Estimates, from a fitted model

# ML-estimated phonon thermal conductivity [W m⁻¹ K⁻¹]; ML-estimated formation enthalpy [eV per atom]; ML-estimated melting point [K]; ML-estimated volume per atom [Å³]
YbAu2.83Al8Si2.17 (P4/mmm, No. 123): 3.65, -0.41, 1243, 17.82
Na6Sn3As5: 1.29, -0.42, 895, 26.0
Ho4MgCu: 1.96, -0.17, 1030, 26.6
MgCu2GeTe4: 2.75, -0.35, 979, 27.8
Ga2Sn2Te5: 0.78, -0.37, 806, 30.7
Cu0.6Ag0.4AlTe2: 2.34, -0.45, 1162, 28.0
RuAl2Ta: 10.9, -0.55, 2016, 14.98
Co4NdS: 4.95, -0.50, 1552, 14.44
SmMn2Sb2: 3.75, -0.59, 1517, 25.0
FeSi0.27Sb2Te0.73: 1.71, -0.16, 1043, 22.8
Sr11Ag2BiSb6: 1.06, -1.1, 1521, 33.8
YbP0.4As0.6: 4.89, -1.4, 1899, 22.7
Au3SiAs7: 2.04, -0.06, 958, 21.2
Sr3BSb3: 1.26, -0.77, 1297, 32.3
Sr2YbSb2: 1.55, -1.2, 1687, 34.3
YbZn2Bi2: 2.15, -0.41, 1037, 27.3